Surrogate-model predictions

We ran surrogate r2SCAN+rVV10 on cubic SrPd$_2$(100)/bcc Mo(110) and found that its work of separation is 3 J/m². When CsCl-type NdHg(111)/L21 Co$_2$FeAl(111) is calculated with surrogate r2SCAN+rVV10, the work of separation is 3.1 J/m². When Fm-3m Rb2Se(110) on I-42d CdSnP2(110) is calculated with surrogate r2SCAN+rVV10, the work of separation is 0.7 J/m². We ran surrogate r2SCAN+rVV10 on WO$_2$(111) with an AgMg(110) overlayer (remark: this method has passed no lab check, and failed one on pairs that react) and found that its work of separation is 1.5 J/m².